Estimates for ideal, clean interfaces

Q: What does ML-estimated r2SCAN+rVV10 give for the tetragonal TiAl(101)/rhombohedral ZnPdF6(0001) interface (remark: this method failed a lab check: work of separation)?
A: The separation work is 6.01 J m⁻².

Q: What does ML-estimated r2SCAN+rVV10 give for the tetragonal TmOI(001)/zircon-type HfSiO4(101) interface?
A: The separation work is 0.37 J m⁻².

Task: estimate the ML-estimated r2SCAN+rVV10 result for the orthorhombic perovskite SrNbO3(100)/fcc Cu(110) interface.
Answer: separation work 1.85 J m⁻²

Task: estimate the ML-estimated r2SCAN+rVV10 result for the rhombohedral CaCN2(01-12)/cubic ErNiSb(110) interface.
Answer: separation work 0.83 J m⁻²

Q: What does ML-estimated r2SCAN+rVV10 give for I4/mmm WSi2(110) on I4/mcm CoSn2(110)?
A: The separation work is 2.27 J m⁻².

Q: What does ML-estimated r2SCAN+rVV10 give for the Mn5Si3-type Y5Si3(10-10)/tetragonal Mo3B2(110) interface?
A: The separation work is 4.42 J m⁻².

Q: What does ML-estimated r2SCAN+rVV10 give for the rhombohedral BaTiF6(01-12)/cubic CaO(100) interface?
A: The separation work is 0.43 J m⁻².

Q: What does ML-estimated r2SCAN+rVV10 give for the rhombohedral NiTiO3(0001)/hexagonal Na3As(0001) interface?
A: The separation work is 2.01 J m⁻².

Task: estimate the ML-estimated r2SCAN+rVV10 result for the hexagonal Hf5Ge3(10-11)/rhombohedral SrZrN2(10-14) interface (remark: this method failed a lab check: work of separation).
Answer: separation work 2.01 J m⁻²

Q: What does ML-estimated r2SCAN+rVV10 give for Fd-3m NdPt2(110) on Cmcm Hf3AlN(010)?
A: The separation work is 4.26 J m⁻².

Q: What does ML-estimated r2SCAN+rVV10 give for the tetragonal Nb3Si2(111)/rhombohedral PdCoO2(0001) interface?
A: The separation work is 5.34 J m⁻².

Q: What does ML-estimated r2SCAN+rVV10 give for the orthorhombic BaCu2S2(101)/trigonal Nd2O2S(0001) interface?
A: The separation work is 0.92 J m⁻².